Machine-learning estimates for possibly hypothetical materials:

Calculations on LaGd7BiSb8 (#225) with ML-PBEsol yield an electrical resistivity at 300 K of 29.9 uOhm cm.
Calculations on CaLaZn2Rh (#63) with ML-PBEsol yield an electrical resistivity at 300 K of 45.2 uOhm cm.
With ML-r²SCAN, we obtain for V3Cr3N2O (Pmmm) an electrical resistivity at 300 K of 28.9 uOhm cm.
With ML-r²SCAN, we obtain for AlV6N7 (#166) an electrical resistivity at 300 K of 33.6 uOhm cm.
Calculations on Co3Fe (#187) with ML-PBEsol yield an electrical resistivity at 300 K of 5.3 uOhm cm.
Calculations on Ni2Ag3Au3 (#216) with ML-PBEsol yield an electrical resistivity at 300 K of 6.8 uOhm cm.
Calculations on LaPdSi2 (#63) with ML-r²SCAN yield an electrical resistivity at 300 K of 22.9 uOhm cm.
With ML-r²SCAN, we obtain for MnSbS2 (#13) an electrical resistivity at 300 K of 61 uOhm cm.
Calculations on ScTiAl10Fe12 (#60) with ML-PBEsol yield an electrical resistivity at 300 K of 88 uOhm cm.
Calculations on IrZn3 (#12) with ML-r²SCAN yield an electrical resistivity at 300 K of 18.5 uOhm cm.
With ML-r²SCAN, we obtain for ScCr2Si2 (#139) an electrical resistivity at 300 K of 30.7 uOhm cm.
With ML-r²SCAN, we obtain for Mg4PtAu (#123) an electrical resistivity at 300 K of 7.5 uOhm cm.
With ML-PBEsol, we obtain for Hf3MnFe (#63) an electrical resistivity at 300 K of 56 uOhm cm.
Calculations on Sc4PdIn12 (#229) with ML-r²SCAN yield an electrical resistivity at 300 K of 32.6 uOhm cm.
Calculations on RhCo8 (I4/mmm) with ML-PBEsol yield an electrical resistivity at 300 K of 3.80 uOhm cm.
With ML-PBEsol, we obtain for KSc2Te4 (#10) an electrical resistivity at 300 K of 54 uOhm cm.
With ML-r²SCAN, we obtain for TiW3 (#71) an electrical resistivity at 300 K of 10.2 uOhm cm.
Calculations on CuSnAsN (I-4) with ML-r²SCAN yield an electrical resistivity at 300 K of 39.8 uOhm cm.
With ML-PBEsol with spin–orbit coupling, we obtain for NaHf (P4/mmm) an electrical resistivity at 300 K of 37.9 uOhm cm.
Calculations on Mn3Zn5Re2As5 (Pmn21) with ML-PBEsol yield an electrical resistivity at 300 K of 116 uOhm cm.
Calculations on YRhGe (#62) with ML-r²SCAN yield an electrical resistivity at 300 K of 50 uOhm cm.
Calculations on NiPd7Mg2 (#139) with ML-PBEsol yield an electrical resistivity at 300 K of 12.9 uOhm cm.
With ML-PBEsol, we obtain for TbIn10Ni2Sn2 (#160) an electrical resistivity at 300 K of 31.3 uOhm cm.
Calculations on V8Si3Mo6 (#216) with ML-PBEsol yield an electrical resistivity at 300 K of 64 uOhm cm.